YNbCo (P4/mmm) was studied in ML-r2SCAN meta-GGA, where its interband ε2 (1.5 eV) equals 24. Within ML-r2SCAN meta-GGA, the Mg-Hf-Au compound MgHfAu4 (C2/m, #12) is found to have an interband ε2 (1.5 eV) of 17. the Nb-Rh-Zn compound Nb3Rh4Zn (Pmma, #51) was studied in ML-r2SCAN meta-GGA, where its interband ε2 (1.5 eV) equals 39. the Ca-Cu-In compound Ca6Cu22In (Fm-3m, #225) was studied in ML-r2SCAN meta-GGA, where its interband ε2 (1.5 eV) equals 13. Cu2Mo3Al (Cm) was studied in ML-r2SCAN meta-GGA, where its interband ε2 (1.5 eV) equals 33. Within ML-r2SCAN meta-GGA, Hf3PtN (Pnma) is found to have an interband ε2 (1.5 eV) of 22. Within ML-r2SCAN meta-GGA, the Pd-Nb-Pt compound PdNbPt (Fmm2, #42) is found to have an interband ε2 (1.5 eV) of 27. Within ML-r2SCAN meta-GGA, Sr3CaZn20Sb28 (Imm2) is found to have an interband ε2 (1.5 eV) of 15. HfVSi2As2 (P4mm, #99) was studied in ML-r2SCAN meta-GGA, where its interband ε2 (1.5 eV) equals 16. Within ML-r2SCAN meta-GGA, ZrPtZnSr (F-43m) is found to have an interband ε2 (1.5 eV) of 19. Within ML-r2SCAN meta-GGA, Al8Ga (I4/mmm) is found to have an interband ε2 (1.5 eV) of 34. Within ML-r2SCAN meta-GGA, CoSnSi2 (cobalt tin silicide) (P2/c, #13) is found to have an interband ε2 (1.5 eV) of 24. Within ML-r2SCAN meta-GGA, HfCaCuIn (P4mm) is found to have an interband ε2 (1.5 eV) of 19. Within ML-r2SCAN+rVV10, AmTlPb3Se6 (americium thallium lead selenide) (Cmcm, #63) is found to have an interband ε2 (1.5 eV) of 3.6. Within ML-r2SCAN meta-GGA, the Th-Pd-Al compound ThPd5Al2 (I4/mmm, #139) is found to have an interband ε2 (1.5 eV) of 17. Within ML-r2SCAN meta-GGA, the Ca-Ag-Au compound Ca4Ag2Au (R-3m, #166) is found to have an interband ε2 (1.5 eV) of 11. N5Zn2Pt (I4/mcm, #140) was studied in ML-r2SCAN meta-GGA, where its interband ε2 (1.5 eV) equals 7. the Zr-Ti-Mn compound Zr3Ti2Mn3 (P6mm, #183) was studied in ML-r2SCAN meta-GGA, where its interband ε2 (1.5 eV) equals 32. Sr2CaPdRh6B2 (R-3m) was studied in ML-r2SCAN meta-GGA, where its interband ε2 (1.5 eV) equals 23. Within ML-r2SCAN meta-GGA, BaGe3 (barium germanide) (P-31m, #162) is found to have an interband ε2 (1.5 eV) of 14. Sr2Cu4InRu3 (P-4m2) was studied in ML-r2SCAN meta-GGA, where its interband ε2 (1.5 eV) equals 26. TbNi4P2 (terbium nickel phosphide) (P42/mnm, #136) was studied in ML-r2SCAN meta-GGA, where its interband ε2 (1.5 eV) equals 20. Within ML-r2SCAN meta-GGA, YRh9Sb2 (P4/mmm) is found to have an interband ε2 (1.5 eV) of 43. IrZnIn (Pmmm) was studied in ML-r2SCAN meta-GGA, where its interband ε2 (1.5 eV) equals 5.3. Within ML-r2SCAN meta-GGA, Y4CIn2P (P-3m1, #164) is found to have an interband ε2 (1.5 eV) of 15. Rh4Sn3Te (Pm) was studied in ML-r2SCAN meta-GGA, where its interband ε2 (1.5 eV) equals 26. Within ML-r2SCAN meta-GGA, Hf3Ni7B2 (R-3m) is found to have an interband ε2 (1.5 eV) of 32. Within ML-r2SCAN meta-GGA, SrTa8ZnAg3Ir3 (P4/mmm) is found to have an interband ε2 (1.5 eV) of 27. Within ML-r2SCAN meta-GGA, Ca6Y9Mg4Al23Sb18 (Immm, #71) is found to have an interband ε2 (1.5 eV) of 21. the Ba-Co-Ru-Ga compound BaCoRu2Ga4 (P-42m, #111) was studied in ML-r2SCAN meta-GGA, where its interband ε2 (1.5 eV) equals 22. Within ML-r2SCAN meta-GGA, MoCr6Al (P4/mmm) is found to have an interband ε2 (1.5 eV) of 29. Al4N3 (aluminum nitride) (C2/m, #12) was studied in ML-r2SCAN meta-GGA, where its interband ε2 (1.5 eV) equals 4.2.